At the ML-r2SCAN+rVV10 level, R-3m Sr3V2O8(01-12) on F-43m GaAs(100), fit 2 (remark: this method failed a lab check) shows a work of separation (WoS) of 0.80 J m⁻².